Estimates, from a fitted model

For each compound: ML-estimated band gap [electron-volts]; ML-estimated Young's modulus [GPa]; ML-estimated melting point [kelvin]; ML-estimated atomic volume [Å³]
cesium potassium rubidium sulfide (CsK₀.₂Rb₀.₈S), 3.14, 19, 945, 37.9
Li₂NiGe₃S₈, 2.20, 47, 1015, 20.5
Cu₂.₀₃₇Ag₀.₀₆₃Zn₁.₀₂Ge₀.₇₇Si₀.₂Se₄, 1.48, 73, 1145, 21.7
Ag₆AsS₅Br, 1.39, 33, 899, 21.6
barium calcium antimonide (BaCa₂Sb₂), 1.74, 46, 1675, 38.0
AgCeGeS₄, 2.37, 59, 1352, 22.9
Ca3Bi2TeS9, 1.47, 50, 1083, 24.8
C2/m Ga₃Te₂.₄₅Se₀.₅₅, 1.61, 40, 1088, 28.7
P63/mmc Sr0.4Ca0.6AgAs, 0.58, 90, 1434, 22.8
hafnium manganese sulfide (Hf₀.₉₉Mn₀.₀₁S₂), 2.02, 66, 1825, 22.3
Al₂SiPbSe₆, 2.29, 44, 1139, 25.4
KCl₀.₁Br₀.₉, 7.12, 20, 965, 35.5
Cs₃Nb₂PS₁₁, 2.08, 23, 966, 28.7
Cs₃B₆BrO₁₀, 6.37, 75, 1127, 15.16
Al3Ba3As4Sb, 1.12, 62, 1584, 29.4
HfPI, 1.13, 51, 1604, 27.9
zinc cobalt fluoride (Zn₀.₉₅Co₀.₀₅F₂), 7.03, 100, 1205, 11.57
Si0.25Ge0.75O2, 5.74, 90, 1364, 12.71
LiY(GeO3)2, 5.36, 130, 1631, 12.31
BaMgSiSe₄, 3.28, 43, 1346, 28.0
tin cobalt fluoride (Sn₀.₉₆Co₀.₀₄F₄), 4.80, 70, 798, 13.34
Te₀.₉₁Se₀.₀₉, 0.45, 41, 665, 32.8
C2/m TlPNaSe₃, 2.07, 24, 771, 27.0
Mg0.8Zn0.2Cr2O4, 3.13, 210, 2500, 10.30